non-crystalline aluminum silicon scandium oxynitride (Al₀.₄₃Si₀.₄₃Sc₀.₁₄O₁.₂₄₇N₀.₃₁₂); ML-r2SCAN (remark: a learned potential made the glass); formation energy -2.69 eV atom⁻¹
bilayer NiI2; ML-r²SCAN+rVV10 (remark: this method failed a lab check); interlayer separation energy 0.228 J/m²
non-crystalline sodium aluminum silicon hafnium oxynitride (Na₀.₄₈Al₀.₂₅Si₀.₂₂Hf₀.₀₅O₀.₆₂₆N₀.₃₅₂); ML-r²SCAN+rVV10 (remark: a learned potential made the glass); Young's modulus (Y) 88 GPa
SrTaON2 in Cc; ML-r²SCANh; estimated band gap Eg 2.27 eV
TiIr2Mg in Fm-3m, (110) surface; ML-r2SCAN; E_vac − EF 4.56 eV
Sr₂MnAlO₅ in Ima2; ML-GW (G0W0 from r²SCAN); estimated band gap Eg 2.75 eV
NaCl(100)/KLaO₂(0001); ML-r²SCAN+rVV10 with HSE06 band edges; VBO (NaCl relative to KLaO₂) -4.79 eV
CsYHf₂O₆(102) in P4̄; ML-r2SCAN; IP 5.17 eV
non-crystalline Se₀.₇₂Ge₀.₁₄As₀.₁₄; ML-r²SCAN+D3 (remark: a learned potential made the glass); formation energy -0.08 eV atom⁻¹
CdIn₂SiAs₄ in I4̄2m, In-site vanadium; an ML model of the study of a defect (r²SCAN+rVV10, against HSE06's band edges) (remark: further charges may be stable); formation energy of the defect with the Fermi level at mid-gap, under growth conditions that favour it 1.16 eV
Pb₃SnCl₈ in C222; ML-HSE06; estimated band gap Eg 3.46 eV
C₃H₆NO₅PZn in P2₁/c; ML-r²SCAN+rVV10; hole effective mass 8.0 m0
Sc5Ir6Zn in Immm, (110) surface; ML-r2SCAN; γ_surf 2.19 J/m²
Tl24Mo7O25(SO3) in P1; ML-HSE06; estimated band gap Eg 1.68 eV
C₄H₆O₇Sr in P2₁; ML-r²SCAN+rVV10; formation energy per atom -1.24 eV atom⁻¹
Sc₄Co₂NiGa in R3̄m; ML-r2SCAN; estimated band gap Eg 0.00 eV
BiInS₃ in Pna2₁, S vacancy defect, growth conditions most conducive to defect formation; ML-r²SCAN with HSE06 band edges (remark: further charges may be stable); defect formation energy at mid-gap 0.64 eV
crystalline CrPt on amorphous Al2O3 with 2 O/nm² between them; ML-r2SCAN (remark: a learned potential made the glass; this method failed a lab check); effective gate work function φm,eff 4.98 eV
amorphous Si37Fe26La21Al16 oxide; ML-r²SCAN+rVV10 (remark: a learned potential made the glass); formation energy -3.04 eV atom⁻¹
CdCr₂Se₄ (cadmium selenochromite) in Fd3̄m; ML-r²SCAN and HSE06; static relative permittivity 11.5
Fm-3m SrCl2(110) on I4/mmm La2O2Te(101); ML-r²SCAN+rVV10 (remark: this method failed a lab check); work of interfacial separation 0.74 J/m²
non-crystalline B₀.₈₆Ti₀.₁₄O₁.₅₇; ML-r²SCAN with HSE06's shift (remark: a learned potential made the glass; this method failed a lab check); estimated Tauc-plot optical bandgap 4.98 eV
non-crystalline As₀.₆₂Te₀.₃₁P₀.₀₇; ML-r²SCAN+rVV10 (remark: a learned potential made the glass); density ρ 5.07 g cm⁻³
Sr₂ZnTeO₆ in P2₁/c; ML-r2SCAN; me* 0.38 m0
AuZn(110)/AgBr(110), lattice match 2; ML-r²SCAN+rVV10 with HSE06 band edges (remark: this method failed a lab check); Schottky barrier height for electrons 0.86 eV
BaSc₂Se₄ in Fd3̄m, Se vacancy defect, growth conditions most conducive to defect formation; ML-r²SCAN with HSE06 band edges (remark: further charges may be stable); defect formation energy at mid-gap 0.50 eV
Pm-3m Sr3BiN(110) on P-4m2 InGaP2(100) [zincblende (110)]; ML-r²SCAN+rVV10 with HSE06 band edges; VBO (Sr₃BiN relative to InGaP₂) 1.13 eV
RbHgAlSe₃(011) in P2₁/c, from the bulk band edges; ML-HSE06; IP 5.48 eV
In0.125Ga0.875As0.875P0.125/GaAs0.875Sb0.125 on GaAs(001); ML-HSE06 + spin-orbit coupling (remark: this method failed a lab check); VBO (In₀.₁₂₅Ga₀.₈₇₅As₀.₈₇₅P₀.₁₂₅ relative to GaAs₀.₈₇₅Sb₀.₁₂₅) -0.23 eV
film of CuZn(110) on Ta₂O₅(111); ML-r²SCAN+rVV10 (remark: this method failed a lab check); work of separation (WoS) 0.72 J/m²
BiSBr (bismuth thiobromide) in Pnma; ML-r²SCAN+rVV10 (remark: without LO-TO splitting); highest-frequency Γ mode without LO–TO splitting 296 cm-1
Ba₄RuO₆ in R3̄c, neutral O vacancy defect, μ_O at the O-rich limit; ML-r2SCAN; formation energy 4.71 eV